Machine-learning estimates, not calculations

At the surrogate r2SCAN+rVV10 level, Rh(111) on top of TaN(11−20) (ε-TaN type) (remark: this method has passed no lab check, and failed one on pairs that react) shows an interfacial cleavage energy of 2.95 J/m².
According to surrogate r2SCAN+rVV10, orthorhombic MgSiN2(010)/rhombohedral Ga2O3(01-12) has a work of separation (WoS) of 3.5 J/m².